Rough figures, taken from calculations and perturbed at random.

The predicted (+/-) level's depth below the conduction band minimum for Hf on Si's site next to interstitial H in α-quartz SiO2 (P3221), using approximate HSE, is 3.00 eV.
For a substitutional sulfur atom next to a substitutional oxygen atom in cubic diamond (C) (remark: O_C–S_C(0) has rearranged away from the named sites), approximate HSE gives the complex binding energy for Fermi energy at mid-gap (energy cost of separating the pair) as 4.6 eV.
Approximate r²SCAN segregation energy from bulk Si for Br as an interstitial at the interface of Ge on Si(111) (1.95×10¹⁴ per cm²) (remark: another sort of site lies lower): about -0.51 eV.
This section concerns diffusion of the Ga_Cu-V_Cu complex in Cu, whose formation energy ΔEf per vacancy in approximate r²SCAN is 1.75 eV.
Approximate r²SCAN (VASP, relaxed) | carbon replacing silicon at site 2 (surrounded by 1 Ti and 4 Si) in atomic plane 1 of sample 3 of an amorphous Ti₀.₃₃Si₀.₆₇ contact on silicon | electron injection barrier shift | about 0.2 eV
Note on diffusion of the In_Ga-V_Ga complex in Ga2 O3 (C2/m, β-phase, q=-3) (remark: The r2SCAN search in the smaller supercell gave a path whose top lies 0.4 eV above this path's highest saddle in that same cell): highest transition-state energy among solute hops with approximate HSE is 1.6 eV.
